Estimates, from a fitted model

In contrast, Cs3Cd2I7 (cesium cadmium iodide) has an ML-estimated shear wave velocity of 1.06 km/s.
The ML-estimated fundamental gap of In1.7Al0.3CuS3.5 (indium aluminum copper sulfide) is usually quoted as 1.63 electronvolts.
Typical value at room temperature, ML-estimated point of fusion of Mg2H3NO6: 819 K
Hint: BaLa2HgS5 (barium lanthanum mercury sulfide) (No. 140) has an ML-estimated c-axis length of 13.75 Å.